Estimated by a model fitted to DFT

CaNb2O4 (010) deposited on Ag2SeO4 (001) / surrogate r²SCAN+rVV10 / interfacial work of separation: 1.38 J m-2
P-3m1 PtSe2(0001) on I4/mmm Ca4P2O(001) / surrogate r²SCAN+rVV10 (remark: this method failed a lab check: work of separation) / interfacial work of separation: 0.66 J m-2
AgTcO4 (001) deposited on K2MgH4 (001) / surrogate r²SCAN+rVV10 / interfacial work of separation: 0.4 J m-2
LaOBr (001) deposited on AlAs (110) / surrogate r²SCAN+rVV10 / interfacial work of separation: 0.18 J m-2
Mg (0001)/Pd2Si (11−21) / surrogate r²SCAN+rVV10 (remark: this method has passed no lab check, and failed one on pairs that react) / interfacial work of separation: 2.28 J m-2
R-3m LiPb(01-12) on P3221 SiO2(10-11) / surrogate r²SCAN+rVV10 (remark: this method failed a lab check: work of separation) / interfacial work of separation: 1.91 J m-2
Mo3B2 (100) deposited on TaC (100) / surrogate r²SCAN+rVV10 / interfacial work of separation: 4.01 J m-2
CsPbF3 (100) deposited on ThS2 (011) / surrogate r²SCAN+rVV10 / interfacial work of separation: 0.78 J m-2
Ru2Si (010) deposited on YPt2 (110) / surrogate r²SCAN+rVV10 / interfacial work of separation: 3.88 J m-2
W2C (010) deposited on CoGa (111) / surrogate r²SCAN+rVV10 / interfacial work of separation: 5.31 J m-2
PtIn2 (110) deposited on LuNbO4 (110) / surrogate r²SCAN+rVV10 (remark: this method failed a lab check: work of separation) / interfacial work of separation: 0.83 J m-2
CuZn (110)/NiSi2 (110) / surrogate r²SCAN+rVV10 (remark: this method has passed no lab check, and failed one on pairs that react) / interfacial work of separation: 2.68 J m-2